Surrogate-model predictions

At the ML-predicted hybrid DFT (HSE06) level, a Be–H defect pair (Be_Ga–H_i) in indium gallium zinc oxide in #10 (ordered mixed crystal) shows a pair binding energy for (Be_Ga-H_i)^+ formed from Be_Ga^0 + H_i^+ (positive means attraction) of 0.4 eV.

According to ML-predicted hybrid DFT (HSE06), a Be–Li defect pair (Be_Al–Li_La) in rhombohedral lanthanum aluminum oxide has a pair binding energy for neutral defects (positive means attraction) of 0.94 eV.

According to ML-hybrid DFT (HSE06), a B–Cd defect pair (B_Sr–Cd_Sr) in tetragonal strontium titanium oxide (remark: shallow levels aren't counted) has a transition level ε(2+/+) measured down from the CBM of 3.01 eV.

According to estimated hybrid DFT (HSE06), Hf on Ge's site next to Sr on Ge's site in rutile GeO2 in P42/mnm has a pair binding energy for (Hf_Ge-Sr_Ge)^- formed from Hf_Ge^0 + Sr_Ge^- (positive means attraction) of 0.27 eV.

According to estimated hybrid DFT (HSE06), an As–F defect pair (As_In–F_O) in c-indium sesquioxide has a pair binding energy for (As_In-F_O)^+ formed from As_In^0 + F_O^+ (positive means attraction) of 0.53 eV.

According to ML-predicted hybrid DFT (HSE06), a Hf–Ni defect pair (Hf_Si–Ni_Si) in sinoite (disilicon dinitride oxide) (remark: shallow levels aren't counted) has a transition level ε(−/2−) measured from the VBM of 2.99 eV.

At the ML-hybrid DFT (HSE06) level, an Al–Zn defect pair (Al_Zn–Zn_i) in zincite (zinc(II) oxide) shows a pair binding energy for neutral defects (positive means attraction) of -0.68 eV.

At the estimated hybrid DFT (HSE06) level, C on Te's site next to a vacancy of Zn in ZnTe in F-43m shows a pair binding energy for (C_Te-V_Zn)^4- formed from C_Te^2- + V_Zn^2- (positive means attraction) of -1.74 eV.

According to estimated hybrid DFT (HSE06), B on Hf's site next to Si on Zr's site in HfZrO4 in Pc (an ordered alloy) has a pair binding energy for (B_Hf-Si_Zr)^2+ formed from B_Hf^+ + Si_Zr^+ (positive means attraction) of 0.98 eV.

At the estimated hybrid DFT (HSE06) level, Br on O's site next to interstitial O in α-Al2O3 in R-3c shows a pair binding energy for (Br_O-O_i)^+ formed from Br_O^+ + O_i^0 (positive means attraction) of 0.38 eV.

According to ML-DFT (r2SCAN), As migration by the interstitial mechanism in SiC in F-43m (3C, charge +3) has a migration barrier of 3.52 eV.

According to estimated hybrid DFT (HSE06), Se on As's site next to a vacancy of Ga in zinc-blende GaAs in F-43m (remark: shallow levels aren't counted) has a transition level ε(0/−) measured from the VBM of 0.23 eV.

According to ML-estimated hybrid DFT (HSE06), Ge on Si's site next to S on N's site in β-Si3N4 in P63/m has a pair binding energy for Fermi level in the middle of the gap (positive means attraction) of 0.13 eV.

At the ML-predicted hybrid DFT (HSE06) level, a S–K defect pair (S_N–K_i) in wurtzite gallium(III) nitride in #186 shows a pair binding energy for neutral defects (positive means attraction) of -0.45 eV.

At the surrogate hybrid DFT (HSE06) level, Mo on Hf's site next to P on O's site in monoclinic HfO2 in P21/c shows a pair binding energy for (Mo_Hf-P_O)^+ formed from Mo_Hf^2+ + P_O^- (positive means attraction) of 1.74 eV.

At the ML-estimated hybrid DFT (HSE06) level, an As–H defect pair (As_N–H_i) in wurtzite aluminium nitride shows a pair binding energy for Fermi level in the middle of the gap (positive means attraction) of 0.55 eV.

According to ML-estimated hybrid DFT (HSE06), a C–Cl defect pair (C_Sc–Cl_i) in cubic scandium(III) oxide (remark: shallow levels aren't counted) has a transition level ε(2−/4−) measured from the VBM of 5.06 eV.

At the surrogate hybrid DFT (HSE06) level, a Si–vacancy defect pair (Si_Sn–V_O) in rutile stannic oxide in #136 shows a pair binding energy for (Si_Sn-V_O)^2+ formed from Si_Sn^0 + V_O^2+ (positive means attraction) of 0.85 eV.

At the ML-hybrid DFT (HSE06) level, Mo migration by the interstitial mechanism in InP in F-43m (zinc-blende, charge +2) shows a migration barrier of 1.32 eV.

At the surrogate hybrid DFT (HSE06) level, a Zr–Li defect pair (Zr_Al–Li_i) in cubic aluminium arsenide (remark: shallow levels aren't counted) shows a transition level ε(+/0) measured from the VBM of 1.53 eV.

According to ML-hybrid DFT (HSE06), a Cd–Te defect pair (Cd_La–Te_O) in A-type lanthanum(III) oxide has a pair binding energy for (Cd_La-Te_O)^7+ formed from Cd_La^+ + Te_O^6+ (positive means attraction) of 2.14 eV.

At the surrogate hybrid DFT (HSE06) level, an In–Si defect pair (In_C–Si_C) in cubic diamond (carbon) shows a pair binding energy for (In_C-Si_C)^- formed from In_C^- + Si_C^0 (positive means attraction) of -2.66 eV.

At the estimated hybrid DFT (HSE06) level, a Be–C defect pair (Be_Zn–C_S) in zinc-blende ZnS shows a pair binding energy for neutral defects (positive means attraction) of 0.32 eV.

At the ML-hybrid DFT (HSE06) level, a Cd–Sb defect pair (Cd_Y–Sb_Y) in cubic yttrium(III) oxide (remark: shallow levels aren't counted) shows a transition level ε(3+/2+) measured down from the CBM of 5.37 eV.